Estimated by a model fitted to DFT

SiC (P63mc), interstitial Ru atom [+1], 4H by surrogate HSE06 -> migration barrier 2.43 eV
C-type Y2O3, Ti_Y-K_i pair by ML-HSE06 (remark: shallow levels aren't counted) -> (+1/0) level measured from the valence band maximum 4.62 eV
monoclinic HfO2, nearest-neighbor pair of a H interstitial and P on the O site by ML-HSE06 (remark: shallow levels aren't counted) -> +6/+4 level, VBM-referenced 1.65 eV
monoclinic ZrO2 (P21/c), F at an interstitial site immediately neighbouring the Ni interstitial by ML-HSE06 (remark: shallow levels aren't counted) -> (+1/0) level measured from the valence band maximum 2.42 eV